ML estimates (not first-principles results):

ML-r2SCAN meta-GGA run on ordered Hf₆Al₃.₇₅In₁.₂₅Mo (I4mm) finished: elastic shear modulus = 70 GPa